Estimates, from a fitted model

# ML-estimated electron work function [eV]
C0.97Ir0.03 [P63/mmc, #194] | 4.80
In3Pt | 4.22
SrGeS3N4 | 4.81
V2GeTe4 | 4.77
Y0.92Ti0.08 | 3.27
Sn0.27Ca0.73S [Fm-3m, #225] | 3.85
BrCSN | 5.11
Ni6Mg | 4.65
Te0.87Se0.13 | 5.00
LiP6 | 4.84
HgNa3 | 2.63
Al2Fe2K2O7 | 4.03
Y2GeBr2 | 3.87
Bi4Cl2O5 | 5.20
GeP2S6 [R3, #146] | 5.27
TlTe2 | 4.76
Li4N60 | 5.44
La0.43Ca0.57B6 | 2.75
La0.32Sr0.68B6 | 2.54
Sn2NaS2 | 3.99
Er0.5Sc0.5 | 3.32
NbIr1.2Ni0.8 | 4.81
Fe2RbSb2 | 1.58
AlB2-type GdB2 | 3.04